tetragonal La2Pd3AuSb4 (space group P-4m2, tetragonal) was studied in ML-DFT-r2SCAN, where its imaginary part of the interband dielectric function at 0.5 eV equals 62.
monoclinic Sr2PdAl2 (space group C2/m, monoclinic) was studied in ML-DFT-r2SCAN, where its imaginary part of the interband dielectric function at 0.5 eV equals 63.
tetragonal WPt9Zn2 (space group P4/mmm, tetragonal) was studied in ML-DFT-r2SCAN, where its imaginary part of the interband dielectric function at 0.5 eV equals 52.
Within ML-DFT-r2SCAN, Hf3Al6Co2CuC3 (space group P2/m) is found to have an imaginary part of the interband dielectric function at 0.5 eV of 43.4.
Within ML-DFT-r2SCAN, orthorhombic Ca2Sc15Zn3Co13 (space group Fmmm, orthorhombic) is found to have an imaginary part of the interband dielectric function at 0.5 eV of 56.
V4ZnCuSe6S6 (space group P3m1) was studied in ML-r2SCAN+rVV10, where its imaginary part of the interband dielectric function at 0.5 eV equals 13.6.
Within ML-DFT-r2SCAN, monoclinic Co3Zn2Be (space group C2/m, monoclinic) is found to have an imaginary part of the interband dielectric function at 0.5 eV of 66.
hexagonal Ta4C2GeS (space group P-6m2, hexagonal) was studied in ML-DFT-r2SCAN, where its imaginary part of the interband dielectric function at 0.5 eV equals 57.